CrNbO₄(010) surface (Pbcn, no. 60); ML-r2SCAN+U; surface energy 1.31 J/m2
a-As₂₅S₄₃Si₃₂; an ML model of a learned potential; density 2.31 g/cm³
a-Ga₂₆Se₅₈Si₁₆; ML-DFT-r2SCAN (remark: a learned potential made the glass); static dielectric constant 9.9
Pnma GeSe(100) on Fm-3m RbCl(100); ML-r2SCAN+rVV10 with HSE06 band edges; valence offset (film less substrate) 2.39 eV